Predictions of a model fitted to DFT for possibly hypothetical materials (not first-principles results):

Compound & Theory & Remark & Result \\
\hline
amorphous Al46Si34Mg20 oxide & ML-r2SCAN+rVV10 & a learned potential made the glass & formation energy E$_f$ -3.08 eV per atom \\
SiGe channel with a NbO$_{1.52}$N$_{0.65}$ dielectric & ML-r2SCAN with hybrid band edges & a learned potential made the glass; this method failed a lab check & conduction band discontinuity (Nb$_1$O$_{1.52}$N$_{0.65}$ relative to SiGe) 0.10 eV \\